{"formula": "a-SiTaYOxNy (Si:Ta:Y = 57:28:15, O:N = 90:10)", "xc": "an ML model of a learned potential", "ρ [g/cm³]": 4.29}
{"formula": "a-AlSiTaOxNy (Al:Si:Ta = 41:33:26, O:N = 71:29)", "xc": "an ML model of a learned potential", "ρ [g/cm³]": 4.43}
{"formula": "a-Ge30S21Se25Te24", "xc": "an ML model of a learned potential", "ρ [g/cm³]": 4.14}
{"formula": "a-Sb23Se38Te39", "xc": "an ML model of a learned potential", "ρ [g/cm³]": 5.50}
{"formula": "amorphous Ti41Ta36Sc23 oxide", "xc": "an ML model of a learned potential", "ρ [g/cm³]": 5.37}
{"formula": "a-SiAlOxNy (Si:Al = 55:45, O:N = 76:24)", "xc": "an ML model of a learned potential", "ρ [g/cm³]": 2.70}
{"formula": "amorphous Se78Ti22 oxynitride with 20% N", "xc": "an ML model of a learned potential", "ρ [g/cm³]": 3.95}
{"formula": "a-Ga9Ge38Se14Te39", "xc": "an ML model of a learned potential", "ρ [g/cm³]": 5.17}
{"formula": "a-La0.47Si0.38Mg0.15O1.615", "xc": "an ML model of a learned potential", "ρ [g/cm³]": 4.66}
{"formula": "a-Al0.73Y0.27O1.5", "xc": "an ML model of a learned potential", "ρ [g/cm³]": 3.64}
{"formula": "a-As19Ge7Te74", "xc": "an ML model of a learned potential", "ρ [g/cm³]": 5.50}
{"formula": "amorphous Si17As9S74", "xc": "an ML model of a learned potential", "ρ [g/cm³]": 1.96}
{"formula": "a-As24Ge20Se11Te45", "xc": "an ML model of a learned potential", "ρ [g/cm³]": 5.02}
{"formula": "SiO2-Ta2O5-Sc2O3 glass (molar ratio 61.1:20.8:18.1)", "xc": "an ML model of a learned potential", "ρ [g/cm³]": 4.24}
{"formula": "a-AlSiScMgOxNy (Al:Si:Sc:Mg = 50:30:16:4, O:N = 87:13)", "xc": "an ML model of a learned potential", "ρ [g/cm³]": 2.92}
{"formula": "amorphous As5Ge9S86", "xc": "an ML model of a learned potential", "ρ [g/cm³]": 2.20}
{"formula": "a-S19Sb17Se64", "xc": "an ML model of a learned potential", "ρ [g/cm³]": 4.30}
{"formula": "a-Ge6Si8Te86", "xc": "an ML model of a learned potential", "ρ [g/cm³]": 5.33}
{"formula": "a-YSiOxNy (Y:Si = 63:37, O:N = 87:13)", "xc": "an ML model of a learned potential", "ρ [g/cm³]": 4.36}
{"formula": "amorphous Y50Sc27Mg14Si9 oxide", "xc": "an ML model of a learned potential", "ρ [g/cm³]": 4.36}
{"formula": "a-SiTaAlOxNy (Si:Ta:Al = 66:20:14, O:N = 87:13)", "xc": "an ML model of a learned potential", "ρ [g/cm³]": 3.45}
{"formula": "a-Ga7Ge8S85", "xc": "an ML model of a learned potential", "ρ [g/cm³]": 2.25}
{"formula": "a-GeMgOxNy (Ge:Mg = 92:8, O:N = 64:36)", "xc": "an ML model of a learned potential", "ρ [g/cm³]": 3.84}
{"formula": "a-As35Ga19Te46", "xc": "an ML model of a learned potential", "ρ [g/cm³]": 5.15}
{"formula": "a-S46Sb25Se29", "xc": "an ML model of a learned potential", "ρ [g/cm³]": 4.02}
{"formula": "a-Al0.54Si0.28Y0.18O1.64", "xc": "an ML model of a learned potential", "ρ [g/cm³]": 3.17}
{"formula": "amorphous Sr65V27As8 oxide", "xc": "an ML model of a learned potential", "ρ [g/cm³]": 4.29}
{"formula": "a-As17Ge3Se61Te19", "xc": "an ML model of a learned potential", "ρ [g/cm³]": 4.54}
{"formula": "a-MgTiScOxNy (Mg:Ti:Sc = 91:6:3, O:N = 89:11)", "xc": "an ML model of a learned potential", "ρ [g/cm³]": 3.00}
{"formula": "amorphous As74Ti26 oxide", "xc": "an ML model of a learned potential", "ρ [g/cm³]": 3.70}
{"formula": "a-As5Ge5S7Se83", "xc": "an ML model of a learned potential", "ρ [g/cm³]": 3.94}
{"formula": "a-Ge37Sb30Te33", "xc": "an ML model of a learned potential", "ρ [g/cm³]": 5.63}